Surrogate-model predictions

compound	case	functional	binding energy Eb (Fermi level at the host's own trapped hole's level, positive = bound) [eV]
monoclinic HfO2	Co interstitial paired with a K interstitial	ML-predicted HSE06	-0.43